Machine-learning estimates, not calculations

We ran surrogate HSE06 on the Be_La-Co_i pair in rhombohedral LaAlO3 (remark: shallow levels aren't counted) and found that its ε(0/-1) − E_V is 4.35 eV.